Approximate values from a learned model for known or invented materials (not simulated directly)

[ML-r²SCAN+rVV10] amorphous As33Te54S13 (remark: a learned potential made the glass): density = 5.08 g/cm^3
[ML-r²SCAN+rVV10] amorphous Ga36Hf31Y25Zr8 oxide (remark: a learned potential made the glass): density = 6.65 g/cm^3
[ML-r²SCAN+rVV10] amorphous Al52Hf48 oxynitride with 42% N (remark: a learned potential made the glass): density = 6.93 g/cm^3
[ML-r2SCAN] amorphous W64Ir31Al5 alloy (at.%) (remark: a learned potential made the glass): density = 16.65 g/cm^3
[ML-r²SCAN+rVV10] a-Ge55Sb45 (at.%) (remark: a learned potential made the glass): density = 5.75 g/cm^3
[ML-r²SCAN+rVV10] a-Ge40Sb11Se49 (at.%) (remark: a learned potential made the glass): density = 4.90 g/cm^3
[ML-r²SCAN+rVV10] a-Lu2O3–Ta2O5–HfO2 (65.5 mol% Lu2O3, 11.5 mol% Ta2O5, 23 mol% HfO2) (remark: a learned potential made the glass): density = 9.26 g/cm^3
[ML-r²SCAN+rVV10] a-SnO2–ZnO–Ga2O3–Al2O3 (45.1 mol% SnO2, 32.9 mol% ZnO, 11 mol% Ga2O3, 11 mol% Al2O3) (remark: a learned potential made the glass): density = 5.63 g/cm^3
[ML-r²SCAN+rVV10] amorphous Ti62La26W12 oxide (remark: a learned potential made the glass): density = 5.14 g/cm^3
[ML-r2SCAN] amorphous Ca45Mo41B14 alloy (at.%) (remark: a learned potential made the glass): density = 3.74 g/cm^3
[ML-r²SCAN+rVV10] a-Bi2O3–ZrO2–Nb2O5 (54 mol% Bi2O3, 38.7 mol% ZrO2, 7.3 mol% Nb2O5) (remark: a learned potential made the glass): density = 7.47 g/cm^3
[ML-r²SCAN+rVV10] a-Se80Te20 (remark: a learned potential made the glass): density = 4.61 g/cm^3
[ML-r²SCAN+rVV10] a-Al2O3–B2O3–ZrO2 (78.4 mol% Al2O3, 17.6 mol% B2O3, 3.9 mol% ZrO2) (remark: a learned potential made the glass): density = 3.05 g/cm^3
[ML-r²SCAN+rVV10] a-Zr50Si48S2 (at.%) (remark: a learned potential made the glass): density = 5.40 g/cm^3
[ML-r²SCAN+rVV10] amorphous Al85Sn10Hf5 oxide (remark: a learned potential made the glass): density = 4.11 g/cm^3
[ML-r2SCAN] amorphous Fe69Ni20B11 (remark: a learned potential made the glass): density = 7.73 g/cm^3